At the ML-r2SCAN level, LiSrAsO4 (space group P61) shows a vibrational Helmholtz free energy at 200 K of 58.5 meV/atom.

According to ML-r²SCAN+U, NiMn2GeO6 (space group R3) has a vibrational Helmholtz free energy at 200 K of 63.8 meV/atom.

According to ML-r2SCAN, InSnS3 (space group P-31m) has a vibrational Helmholtz free energy at 200 K of 10.9 meV/atom.

At the ML-r²SCAN+U level, BeCo2O4 (space group P-1) shows a vibrational Helmholtz free energy at 200 K of 88.3 meV/atom.

At the ML-r2SCAN level, YBiSb (space group Pnma) shows a vibrational Helmholtz free energy at 200 K of -19.9 meV/atom.

According to ML-r²SCAN+rVV10, Sc3MnGaSe7 (space group P6_3) has a vibrational Helmholtz free energy at 200 K of 3.6 meV/atom.

According to ML-r²SCAN+U, ordered Al0.5In0.5F3 (space group R-3) has a vibrational Helmholtz free energy at 200 K of 48.9 meV/atom.

At the ML-r²SCAN+U level, Cr5(PO4)4 (space group P-1) shows a vibrational Helmholtz free energy at 200 K of 82.2 meV/atom.